Approximate values from a learned model for possibly hypothetical materials (not simulated directly).

ML-r2SCAN on a learned potential's paths predicts that migration of the osmium interstitial in Ti5Os [Cmmm, orthorhombic] (path: the easiest) has a migration energy ΔE_m of 1.0 eV.
ML-r2SCAN on a learned potential's paths gives migration of the uranium interstitial in K3Ca2UTe6 [C2/m, monoclinic] (ion charge: 1, path: the easiest) a migration energy ΔE_m of 1.1 eV.
ML-HSE06 on a learned potential's paths predicts that migration of the sodium interstitial in Na4NpUPb5Se12 [P1, triclinic] (ion charge: 1, path: the easiest) has a migration energy ΔE_m of 0.3 eV.
ML-r2SCAN on a learned potential's paths gives sodium vacancy migration in NaScCr2O8 [I-4m2, tetragonal] (ion charge: 1, path: the easiest) a migration energy ΔE_m of 1.5 eV.
ML-r2SCAN on a learned potential's paths predicts that Sr migration by the vacancy mechanism in SrAl2O4 [Pnma] (charge: 2, path: the easiest) has a migration energy ΔE_m of 1.1 eV.
ML-r2SCAN+rVV10 on a learned potential's paths predicts that migration of the copper interstitial in K2CuP [Cmcm, orthorhombic] (ion charge: 1, path: the easiest) has a migration energy ΔE_m of 0.4 eV.
ML-r2SCAN on a learned potential's paths predicts that magnesium vacancy migration in Sc2RhMg3 [Pmm2, orthorhombic] (path: the easiest) has a migration energy ΔE_m of 0.4 eV.
ML-r2SCAN on a learned potential's paths predicts that zinc vacancy migration in ZnTa2O6 (zinc tantalate) [P-31m, trigonal] (ion charge: 1, path: the easiest) has a migration energy ΔE_m of 1.6 eV.
ML-r2SCAN+rVV10 on a learned potential's paths gives tellurium vacancy migration in Rb14Li21Sb3Te6As2S4 [P-1, triclinic] (ion charge: -2, path: the easiest) a migration energy ΔE_m of 1.7 eV.
ML-r2SCAN on a learned potential's paths predicts that migration of the silver interstitial in Ba4Ag5Au2 [P2/m, monoclinic] (path: the easiest) has a migration energy ΔE_m of 0.3 eV.
ML-r2SCAN on a learned potential's paths predicts that oxygen vacancy migration in Li3RuO4 [P2/c, monoclinic] (ion charge: -2, path: the easiest) has a migration energy ΔE_m of 1.0 eV.
ML-r2SCAN on a learned potential's paths predicts that migration of the palladium interstitial in Sc2Pd3Al2 [R3m, rhombohedral] (path: the easiest) has a migration energy ΔE_m of 0.6 eV.